Predictions of a model fitted to DFT for possibly hypothetical materials (not first-principles results).

ZnTe(111)B (F-43m) on KDyS2(10-14) (R-3m) / ML-r2SCAN+rVV10 with HSE06 band edges (remark: 4f levels left out) / E_v(ZnTe) - E_v(KDyS2): 1.36 eV
KBr(100) (Fm-3m) on SnO2(101) (P42/mnm) / ML-r2SCAN+rVV10 with HSE06 band edges / E_v(KBr) - E_v(SnO2): 0.28 eV
Ba2PCl(10-14) (R-3m) on CaZn2P2(0001) (P-3m1) / ML-r2SCAN+rVV10 with HSE06 band edges / E_v(Ba2PCl) - E_v(CaZn2P2): -0.45 eV
GeS2(001) (P21/c) on MoS2(0001) (R3m) / ML-r2SCAN+rVV10 with HSE06 band edges / E_v(GeS2) - E_v(MoS2): -1.55 eV
Si3N4(10-10) (P63/m) on LaGaO3(110) (Pnma) / ML-r2SCAN+rVV10 with HSE06 band edges / E_v(Si3N4) - E_v(LaGaO3): 1.83 eV
ZrO2(001) (P42/nmc) on LaAlO3(100) (Pm-3m), lattice match 2 / ML-r2SCAN+rVV10 with HSE06 band edges / E_v(ZrO2) - E_v(LaAlO3): -0.71 eV
BaTiO3(11-20) (R3m) on SrNb2O6(010) (P21/c) / ML-r2SCAN+rVV10 with HSE06 band edges / E_v(BaTiO3) - E_v(SrNb2O6): 0.47 eV
TiS3(001) (P21/m) on MgTiO3(01-12) (R-3) / ML-r2SCAN+rVV10 with HSE06 band edges / E_v(TiS3) - E_v(MgTiO3): 1.38 eV
CuGaSe2(110) (I-42d) on Sb2Se3(100) (Pnma) / ML-r2SCAN+rVV10 with HSE06 band edges / E_v(CuGaSe2) - E_v(Sb2Se3): 0.57 eV
Pbam Bi2Al4O9(010) on P-3m1 BaMg2Bi2(10-11) / ML-r2SCAN+rVV10 with HSE06 band edges / E_v(Bi2Al4O9) - E_v(BaMg2Bi2): -3.66 eV
MnPS3(001) (C2/m) on WSe2(0001) (P63/mmc) / ML-r2SCAN+rVV10 with HSE06 band edges / E_v(MnPS3) - E_v(WSe2): -1.71 eV
Na3OCl(100) (Pm-3m) on CuAlSe2(101) (I-42d), lattice match 3 / ML-r2SCAN+rVV10 with HSE06 band edges / E_v(Na3OCl) - E_v(CuAlSe2): -1.10 eV